Machine-learning estimates, not calculations

## monoclinic ScAl3N4 (010) [wurtzite (11-20)]/orthorhombic Si2N2O (100) stack
ML-r2SCAN+rVV10 results
work of separation: 3.48 J/m²

## cubic V3Sb (100)/1T-PdTe2 (0001) stack
ML-r2SCAN+rVV10 results
work of separation: 2.42 J/m²